Approximate values: calculated results with some random noise added.

For reference, the approximate DFT-HSE06 association energy (isolated defects minus complex) for neutral pair from neutral constituents for Re on W's site next to a vacancy of Se in 2H-WSe2 (P63/mmc) (remark: the donor level of Re_W is probably too deep) is 0.4 eV.
With approximate DFT-r2SCAN, the solute energy difference (germanium interior minus silicon interior) for C in place of Ge or Si at the interface of Ge on Si(110) (1.59×10¹⁴ per cm²) is 0.11 eV.
At the approximate DFT-r2SCAN level, the energy of the highest-lying transition state in which the impurity atom moves for Fe migration by the vacancy mechanism in GaSb (F-43m, zinc-blende, on Ga's site, paired with a vacancy of Ga, charge -3, unpaired electrons: 5) is 1.15 eV.
The predicted ideal work of separation (unrelaxed) for monolayer PdSe2 on NbN(100) (remark: the sheet didn't stay whole), using approximate r2SCAN+rVV10, is about 2.1 J m⁻².
In this work, the (0/−1) level's depth below the conduction band minimum for Hf on Y's site in cubic Y2O3 (Ia-3) at the approximate DFT-HSE06 level is about 0.01 eV.
The approximate DFT-r2SCAN functional places the VBO (Ge relative to Si0.25Ge0.75) for the interface of Ge on Si0.25Ge0.75(001) (remark: the alloy is an ordered stand-in) at 0.34 eV.
Result for the zinc–zinc complex (Zn_{Ga}–Zn_{Ga}) in Ga1 In1 O4 Zn1 (P2/m, No. 10, ordered alloy), approximate DFT-HSE06 level, association energy (isolated defects minus complex) for Fermi level at the conduction band minimum: about -0.44 eV.
We report the approximate DFT-r2SCAN migration energy (Em) for three-dimensional transport for Au migration by the interstitial mechanism in TiO2 (I41/amd, anatase, charge +1) as about 1.45 eV.
Next is RuGa2 (111)/Ba3V2O8 (01-12), where approximate r2SCAN+rVV10 with HSE06 band edges puts the VBO (film relative to the substrate) at 4.83 eV.
When P-6m2 MoP(0001) on P63/mmc WS2(0001) (remark: this method failed a lab check: a barrier's change between two metals on one substrate) is treated with approximate r2SCAN+rVV10 with HSE06 band edges, the hole barrier height is about 1.2 eV.
Note on La migration by the vacancy mechanism in Al2O3 (R-3c, corundum, on Al's site, paired with a vacancy of Al, charge -3) (remark: The lowest form has the vacancy as far from the guest as the definition allows, so they may repel, and be kept together only by the definition): migration energy (Em) for three-dimensional transport with approximate DFT-HSE06 is about 2.5 eV.
At the approximate DFT-HSE06 level, the association energy (isolated defects minus complex) for neutral pair from neutral constituents for the tantalum–yttrium complex (Ta_{Zr}–Y_{Zr}) in monoclinic ZrO2 (P21/c, No. 14) is about 4.8 eV.
System: Be replacing Al or Ga at the interface of Al0.5Ga0.5As grown on GaAs(001) (sheet concentration of 1.56×10¹⁴ atoms/cm²); functional: approximate DFT-HSE06; energy to transfer the dopant from the Al0.5Ga0.5As interior to the interface: -0.1 eV.
Next is La on Zr's site next to Si on Hf's site in HfZrO4 (Pc, an ordered alloy), where approximate PBE0 puts the (0/−1) level relative to the valence band maximum at about 1.3 eV.
Note that the approximate r2SCAN+rVV10 with HSE06 band edges VBO (bottom layer relative to the top layer) for monolayer HfS2 stacked on monolayer MoO3 (remark: unreliable, as it has next to no gap; this method failed a lab check: barrier for holes) is about -2.8 eV.
When Ag migration by the interstitial mechanism in LaAlO3 (R-3c, rhombohedral, charge +2, unpaired electrons: 1) is treated with approximate DFT-HSE06, the migration energy (Em) for three-dimensional transport is about 2.01 eV.
